A fitted model's guesses for known or invented materials (not simulated directly)

With ML-r2SCAN+rVV10, we obtain for Hf2N3 (#129) an estimated band gap of 0.0 eV.
Calculations on B6Mg4O12Se (#217) with ML-r2SCAN meta-GGA yield a bulk modulus of 169 GPa.
With an ML model of a learned potential, we obtain for glassy Y0.68Al0.25Sr0.05Si0.02O1.48 a density of 4.5 g/cm³.
Calculations on glassy As0.39Ge0.35Te0.26 with ML-r2SCAN+rVV10 (remark: a learned potential made the glass) yield a Young's modulus of 34 GPa.